Estimates from a network trained on simulations for materials that may not exist (not calculations)

Crystal; Symmetry; Functional; Result
Ir5Ru2PtPb; P3m1; ML-r2SCAN meta-GGA; elastic stiffness constant C11 495 GPa
In0.25Ga0.75N/In0.0625Al0.875Ga0.0625N on GaN(0001); -; ML-HSE06 + SOC; estimated band gap of In0.25Ga0.75N 2.25 eV
orthorhombic Ag3Mg; Pmm2, #25; ML-r2SCAN meta-GGA; density ρ 8.21 g/cc
trigonal SrIBr; P-3m1, #164; ML-r2SCAN+rVV10 shifted to the HSE06 gap; photovoltaic efficiency limit of a 0.5 μm film from direct optical transitions 0.1 %
tetragonal La2MgSc; P4mm, #99; ML-r2SCAN meta-GGA; SOC-corrected formation energy -0.01 eV atom⁻¹
Mg30NiMnO32; P4/mmm; ML-r2SCAN+U; net magnetization 0.069 μB/atom
tetragonal Hf3FeY4; P4/mmm, #123; ML-r2SCAN meta-GGA; width of the energy range where the principal components of Re ε differ in sign 0.000 eV
Gd3OsO7; R3; ML-r2SCAN meta-GGA; frequency of the highest phonon mode 768 1/cm